# Approximate values from a learned model

ML-HSE06 with spin–orbit coupling run on In0.9375Al0.0625As/In0.6875Ga0.3125As0.625Sb0.375 on InAs(110) (remark: this method failed a lab check) finished: conduction band discontinuity ΔE_c (positive if higher in the second layer) = 0.17 eV
ML-HSE06 with spin–orbit coupling run on In0.125Ga0.875As0.5625P0.4375/AlGaAs (Al fraction 0.6875) heterojunction, coherently strained to (001)-oriented GaAs0.8125P0.1875 (remark: this method failed a lab check) finished: conduction band discontinuity ΔE_c (positive if higher in the second layer) = 0.06 eV
ML-HSE06 with spin–orbit coupling run on AlAsSb (Sb fraction 0.625)/Al0.8125Ga0.1875As0.125Sb0.875 heterojunction, coherently strained to (001)-oriented InP (remark: this method failed a lab check) finished: conduction band discontinuity ΔE_c (positive if higher in the second layer) = 0.03 eV
ML-HSE06 with spin–orbit coupling run on Hg0.5625Cd0.375Mg0.0625S/InAlAs (In fraction 0.0625) heterojunction, coherently strained to (001)-oriented GaAs (remark: this method failed a lab check) finished: conduction band discontinuity ΔE_c (positive if higher in the second layer) = 1.30 eV
ML-HSE06 with spin–orbit coupling run on In0.375Al0.4375Ga0.1875As/Al0.125Ga0.875As0.5P0.5 on InP(001) (remark: this method failed a lab check) finished: conduction band discontinuity ΔE_c (positive if higher in the second layer) = 0.05 eV
ML-HSE06 with spin–orbit coupling run on AlGaN (Al fraction 0.1875)/In0.1875Al0.5625Ga0.25N heterojunction, coherently strained to (10−10)-oriented In0.375Al0.625N (remark: this method failed a lab check) finished: conduction band discontinuity ΔE_c (positive if higher in the second layer) = -0.03 eV
ML-HSE06 with spin–orbit coupling run on AlGaSb (Al fraction 0.1875)/AlAsSb (Sb fraction 0.9375) heterojunction, coherently strained to (001)-oriented AlP0.25Sb0.75 (remark: this method failed a lab check) finished: conduction band discontinuity ΔE_c (positive if higher in the second layer) = 0.04 eV
ML-HSE06 with spin–orbit coupling run on InGaP (In fraction 0.5625)/AlAsP (P fraction 0.25) heterojunction, coherently strained to (001)-oriented GaAs0.75Sb0.25 (remark: this method failed a lab check) finished: conduction band discontinuity ΔE_c (positive if higher in the second layer) = -0.05 eV